Machine-learning estimates for materials that may not exist (not calculations).

amorphous 78.9TiO2-15.8ZnO-5.3Nb2O5 (mol%)
functional: ML-r²SCAN+rVV10
remark: a learned potential made the glass
energy of formation from the elements: -3.1 eV atom⁻¹

amorphous 70.3SnO2-9.9Ga2O3-19.8SiO2 (mol%)
functional: ML-r²SCAN+rVV10
remark: a learned potential made the glass
energy of formation from the elements: -2.0 eV atom⁻¹

amorphous Ge25Se49Te26
functional: ML-r²SCAN+rVV10
remark: a learned potential made the glass
energy of formation from the elements: -0.1 eV atom⁻¹

amorphous Si65B17Sn9Zr9 oxide
functional: ML-r²SCAN+rVV10
remark: a learned potential made the glass
energy of formation from the elements: -2.8 eV atom⁻¹

amorphous Mg28N29H20Ta23 (ρ = 2.616 g/cm³)
functional: ML-r²SCAN+rVV10
remark: a learned potential made the glass
energy of formation from the elements: -0.7 eV atom⁻¹

amorphous 67.4ZnO-22.1GeO2-8.3Ga2O3-2.2Al2O3 (mol%)
functional: ML-r²SCAN+rVV10
remark: a learned potential made the glass
energy of formation from the elements: -1.8 eV atom⁻¹

amorphous 63.9SiO2-21.8Ta2O5-14.3La2O3 (mol%)
functional: ML-r²SCAN+rVV10
remark: a learned potential made the glass
energy of formation from the elements: -3.2 eV atom⁻¹

amorphous As50Sn40W10 oxide
functional: ML-r²SCAN+rVV10
remark: a learned potential made the glass
energy of formation from the elements: -1.7 eV atom⁻¹

amorphous 67Ga2O3-33Nb2O5 (mol%)
functional: ML-r²SCAN+rVV10
remark: a learned potential made the glass
energy of formation from the elements: -2.3 eV atom⁻¹

amorphous Co55Ca45 oxynitride with 60% N
functional: ML-r²SCAN+rVV10
remark: a learned potential made the glass
energy of formation from the elements: -1.1 eV atom⁻¹

amorphous Ge86Al14 oxide
functional: ML-r²SCAN+rVV10
remark: a learned potential made the glass
energy of formation from the elements: -1.9 eV atom⁻¹

amorphous Fe73Ba21Si6 oxide
functional: ML-r²SCAN+rVV10
remark: a learned potential made the glass
energy of formation from the elements: -2.4 eV atom⁻¹

amorphous W84Ti16
functional: ML-r2SCAN
remark: a learned potential made the glass
energy of formation from the elements: 0.3 eV atom⁻¹

amorphous Ca57Si37In6
functional: ML-r²SCAN+rVV10
remark: a learned potential made the glass
energy of formation from the elements: -0.3 eV atom⁻¹

amorphous 74.7ZnO-9.9Ga2O3-15.4SrO (mol%)
functional: ML-r²SCAN+rVV10
remark: a learned potential made the glass
energy of formation from the elements: -1.9 eV atom⁻¹

amorphous 25.9B2O3-47.5SiO2-18Al2O3-8.6ZrO2 (mol%)
functional: ML-r²SCAN+rVV10
remark: a learned potential made the glass
energy of formation from the elements: -2.9 eV atom⁻¹

amorphous Co75P14Fe7Ta4
functional: ML-r2SCAN
remark: a learned potential made the glass
energy of formation from the elements: -0.1 eV atom⁻¹

amorphous Si38S62
functional: ML-r²SCAN+rVV10
remark: a learned potential made the glass
energy of formation from the elements: -0.6 eV atom⁻¹

amorphous Sn84Zn16 oxide
functional: ML-r²SCAN+rVV10
remark: a learned potential made the glass
energy of formation from the elements: -1.7 eV atom⁻¹

amorphous Ag27Te41S19Se13
functional: ML-r²SCAN+rVV10
remark: a learned potential made the glass
energy of formation from the elements: 0.0 eV atom⁻¹

amorphous 62.1PbO-23.4Ga2O3-14.5Bi2O3 (mol%)
functional: ML-r²SCAN+rVV10
remark: a learned potential made the glass
energy of formation from the elements: -1.5 eV atom⁻¹

amorphous Y59Ti41 oxide
functional: ML-r²SCAN+rVV10
remark: a learned potential made the glass
energy of formation from the elements: -3.7 eV atom⁻¹

amorphous 51GeO2-49SiO2 (mol%)
functional: ML-r²SCAN+rVV10
remark: a learned potential made the glass
energy of formation from the elements: -2.3 eV atom⁻¹

amorphous Si76B16Ca8 oxide
functional: ML-r²SCAN+rVV10
remark: a learned potential made the glass
energy of formation from the elements: -2.9 eV atom⁻¹

amorphous Si89N11
functional: ML-r2SCAN
remark: a learned potential made the glass
energy of formation from the elements: 0.1 eV atom⁻¹

amorphous 74La2O3-26Al2O3 (mol%)
functional: ML-r²SCAN+rVV10
remark: a learned potential made the glass
energy of formation from the elements: -3.6 eV atom⁻¹

amorphous P46Al26Li23Si5 oxide
functional: ML-r²SCAN+rVV10
remark: a learned potential made the glass
energy of formation from the elements: -2.7 eV atom⁻¹

amorphous As74Zr14Hf12 oxynitride with 6% N
functional: ML-r²SCAN+rVV10
remark: a learned potential made the glass
energy of formation from the elements: -2.1 eV atom⁻¹

amorphous 68.4ZnO-15.8WO3-10.5SnO2-5.3In2O3 (mol%)
functional: ML-r²SCAN+rVV10
remark: a learned potential made the glass
energy of formation from the elements: -1.8 eV atom⁻¹

amorphous Zr0.82Al0.18O0.764N0.764
functional: ML-r²SCAN+rVV10
remark: a learned potential made the glass
energy of formation from the elements: -2.5 eV atom⁻¹

amorphous Hf16Te84
functional: ML-r²SCAN+rVV10
remark: a learned potential made the glass
energy of formation from the elements: -0.2 eV atom⁻¹

amorphous La98Si2 oxide
functional: ML-r²SCAN+rVV10
remark: a learned potential made the glass
energy of formation from the elements: -3.6 eV atom⁻¹